Estimated by a model fitted to DFT

I4/mcm Ta2Ni(110) on I4/mmm MoSi2(101)
functional: surrogate r2SCAN+rVV10
interfacial work of separation: 5.01 J/m²

Os(10-11) on top of Ag$_3$PSe$_4$(010)
functional: surrogate r2SCAN+rVV10
remark: this method failed a lab check: work of separation
interfacial work of separation: 2.41 J/m²